Estimates for ideal, clean interfaces

With surrogate r²SCAN+rVV10, we obtain for Fm-3m DyH2(111) on P-3m1 CaMg2As2(0001) (remark: this method failed a lab check: work of separation) a W_sep of 0.86 J m-2.